Approximate values: calculated results with some random noise added.

For Y on Zr's site next to Y on Zr's site in ZrSiO4 (I41/amd), the binding energy (positive if they attract) (between neutral defects) at the approximate DFT-HSE06 level of theory is about 0.59 eV.
Approximate DFT-HSE06 predicts the segregation energy (from the interior of In0.5Al0.5As) for substitutional Bi on the As site at the In<sub>0.5</sub>Al<sub>0.5</sub>As/In<sub>0.5</sub>Ga<sub>0.5</sub>As(001) interface (1.44×10¹⁴ per cm²) to be about -0.19 eV.
For the metastable transition level below conduction band (+5/+4) of the In<sub>Hf</sub>–S<sub>O</sub> pair in monoclinic HfO<sub>2</sub> (P2<sub>1</sub>/c) (remark: In_Hf–S_O(+5) can rearrange into a lower defect; In_Hf–S_O(+5) may not be converged; a level of In_Hf–S_O may be missing), approximate DFT-HSE06 yields 3.89 eV.
The binding energy (positive if they attract) (between neutral defects) for the F<sub>O</sub>–v<sub>Ti</sub> pair in tetragonal SrTiO<sub>3</sub> (I4/mcm) (remark: sensitive to the host's soft mode; the perfect host can distort, which the reference lacks; the host may rearrange around F_O–v_Ti(0); F_O–v_Ti can rearrange into a lower defect; the host may rearrange around v_Ti(0); v_Ti can rearrange into a lower defect), according to approximate DFT-HSE06, is 2.1 eV.
If approximate DFT-r2SCAN is used for the C<sub>Al</sub>–Y<sub>Al</sub> pair in α-Al<sub>2</sub>O<sub>3</sub> (R-3c) (remark: C_Al–Y_Al(-3) can rearrange into a lower defect; C_Al–Y_Al(-3) is lower with its parts further apart; C_Al–Y_Al(-3) has rearranged away from the named sites; C_Al–Y_Al(-4) has rearranged away from the named sites; the host may rearrange around C_Al–Y_Al(-4)), the resulting transition level above valence band (-3/-4) is 4.68 eV.
The approximate r2SCAN+rVV10 result for the work of separation of ZnGeAs<sub>2</sub>(101)/BeO(10-10) is 0.09 J/m².
